Estimates for ideal, clean interfaces

We ran ML-estimated r²SCAN+rVV10 on Pm-3m Ca3SnO(110) on P42/mmc PtS(101) and found that its interfacial work of separation is 1.75 J/m2.

When the LaRh2(100)/Ta4AlC3(0001) interface is calculated with ML-estimated r²SCAN+rVV10, the interfacial work of separation is 4.1 J/m2.

We ran ML-estimated r²SCAN+rVV10 on the tetragonal PbTiO3(210)/orthorhombic SrZrO3(001) interface and found that its interfacial work of separation is 1.75 J/m2.

We ran ML-estimated r²SCAN+rVV10 on the TlAgTe(001)/BaMg2Sb2(10-11) interface and found that its interfacial work of separation is 0.67 J/m2.

We ran ML-estimated r²SCAN+rVV10 on La(001) on Ta-ended TaN(10−12) (tungsten carbide structure) (remark: this method has passed no lab check, and failed one on pairs that react) and found that its interfacial work of separation is 2.71 J/m2.

When the Mo2GaC(0001)/Ge(110) interface is calculated with ML-estimated r²SCAN+rVV10 (remark: this method failed a lab check: work of separation), the interfacial work of separation is 3.67 J/m2.

When the TaVO5(101)/SnO2(101) interface is calculated with ML-estimated r²SCAN+rVV10, the interfacial work of separation is 1.39 J/m2.

When the Co2FeAl(100)/Zr(0001) interface is calculated with ML-estimated r²SCAN+rVV10, the interfacial work of separation is 5.06 J/m2.

When the Tm(0001)/Co2MnSi(111) interface is calculated with ML-estimated r²SCAN+rVV10, the interfacial work of separation is 4.3 J/m2.

When the Zr3AlN(010)/CsHgF3(110) interface is calculated with ML-estimated r²SCAN+rVV10 (remark: this method failed a lab check: work of separation), the interfacial work of separation is 3.73 J/m2.

When the Ta(100)/Nb3Se4(10-10) interface is calculated with ML-estimated r²SCAN+rVV10, the interfacial work of separation is 2.28 J/m2.

When the InP(100)/KNbO3(100) interface is calculated with ML-estimated r²SCAN+rVV10, the interfacial work of separation is 0.68 J/m2.

When Fm-3m ScB12(100) on P63mc InN(10-10) is calculated with ML-estimated r²SCAN+rVV10 (remark: this method failed a lab check: work of separation), the interfacial work of separation is 2.48 J/m2.

When the TiSi2(010) [Cmcm]/Nb2AlC(0001) interface is calculated with ML-estimated r²SCAN+rVV10, the interfacial work of separation is 4.63 J/m2.

We ran ML-estimated r²SCAN+rVV10 on the Al(100)/Ar(100) interface (remark: this method failed a lab check: work of separation) and found that its interfacial work of separation is 0.16 J/m2.

When Fm-3m Pt(110) on P63/mmc K3P(0001) is calculated with ML-estimated r²SCAN+rVV10 (remark: this method failed a lab check: work of separation), the interfacial work of separation is 1.63 J/m2.

We ran ML-estimated r²SCAN+rVV10 on WO3(001) (monoclinic tungsten trioxide structure) covered by CoAl(110) (remark: this method failed a lab check: a work of adhesion's change between two substrates) and found that its interfacial work of separation is 1.26 J/m2.

When the MoN(10-10)/YSi(111) interface is calculated with ML-estimated r²SCAN+rVV10, the interfacial work of separation is 2.84 J/m2.

When P4/mmm BaNb4O6(001) on P42/mnm GeO2(100) is calculated with ML-estimated r²SCAN+rVV10 (remark: this method failed a lab check: work of separation), the interfacial work of separation is 1.41 J/m2.

When the HfMo2(110)/cubic ZrO2(110) interface is calculated with ML-estimated r²SCAN+rVV10 (remark: this method failed a lab check: work of separation), the interfacial work of separation is 2.84 J/m2.

We ran ML-estimated r²SCAN+rVV10 on ZnWO4(010) (wolframite structure) covered by Ni(111) (remark: this method failed a lab check: a work of adhesion's change between two substrates) and found that its interfacial work of separation is 1.16 J/m2.

When the Al(110)/CuAl2(211) interface is calculated with ML-estimated r²SCAN+rVV10, the interfacial work of separation is 2.01 J/m2.

We ran ML-estimated r²SCAN+rVV10 on the YB12(110)/ZnTe(110) interface (remark: this method failed a lab check: work of separation) and found that its interfacial work of separation is 1.21 J/m2.

When Fm-3m HfB12(110) on I4/mcm CoSn2(101) is calculated with ML-estimated r²SCAN+rVV10, the interfacial work of separation is 2.6 J/m2.

We ran ML-estimated r²SCAN+rVV10 on the RhTe(10-10)/monoclinic Al2O3(100) interface (remark: this method failed a lab check: work of separation) and found that its interfacial work of separation is 0.3 J/m2.

We ran ML-estimated r²SCAN+rVV10 on I41/amd Sn(110) on R-3m RbSmS2(10-14) (remark: this method failed a lab check: work of separation) and found that its interfacial work of separation is 0.59 J/m2.

We ran ML-estimated r²SCAN+rVV10 on Pnma Ru2Si(010) on Cmcm Pd3S(001) and found that its interfacial work of separation is 3.11 J/m2.

We ran ML-estimated r²SCAN+rVV10 on C(001) (diamond structure) covered by Au(001) (remark: this method failed its lab check) and found that its interfacial work of separation is 2.25 J/m2.

We ran ML-estimated r²SCAN+rVV10 on the Rh(110)/PtSn(10-11) interface and found that its interfacial work of separation is 3.72 J/m2.

We ran ML-estimated r²SCAN+rVV10 on the CuS(0001)/ε-GaSe(0001) interface (remark: this method failed a lab check: work of separation) and found that its interfacial work of separation is 0.68 J/m2.

We ran ML-estimated r²SCAN+rVV10 on P4/mmm NbIr(101) on Fm-3m YH2(111) and found that its interfacial work of separation is 2.55 J/m2.

When Si3N4(10−10) (α-silicon nitride structure) covered by Mo(110) is calculated with ML-estimated r²SCAN+rVV10 (remark: this method failed its lab check), the interfacial work of separation is 3.26 J/m2.